ML estimates for materials that may not exist (not calculations).

| Compound | Space group | Functional | Estimated hydrostatic deformation potential of the gap (dE_g/dlnV) [eV] |
|---|---|---|---|
| Mg3WO6 | C2/m | ML-r2SCAN meta-GGA | -1.5 |
| BaO3 | P2_1/c | ML-r2SCAN meta-GGA | -0.1 |